Surrogate-model predictions

Q: What does ML-r2SCAN+rVV10 give for Cmce Ba5Sb4(100) on Pm-3m PbTiO3(100)?
A: The work per unit area to separate the interface into two free surfaces is 1.22 J/m^2.

Q: What does ML-r2SCAN+rVV10 give for Pm-3n V3Si(111) on C2/c LaNbO4(010) (remark: this method failed a lab check: work of separation)?
A: The work per unit area to separate the interface into two free surfaces is 1.68 J/m^2.

Task: estimate the ML-r2SCAN+rVV10 result for P63/mmc Lu(0001) on P42/nmc HfO2(101) (remark: this method failed a lab check: work of separation).
Answer: work per unit area to separate the interface into two free surfaces 2.57 J/m^2

Task: estimate the ML-r2SCAN+rVV10 result for tetragonal SrWO<sub>4</sub>(112) deposited on hexagonal MgTe(10-10).
Answer: work per unit area to separate the interface into two free surfaces 0.9 J/m^2